Sn_Te in Pt2FrTe3 [R-3m, #166] was studied in ML-hybrid DFT (HSE06) (remark: further charges may be stable), where its (−/0) charge transition level above the VBM equals 0.82 eV.

Neutral V_Hg in HgZnS2 [P3m1, #156] (Hg-rich limit) was studied in ML-DFT (r2SCAN), where its energy of formation equals 1.93 eV.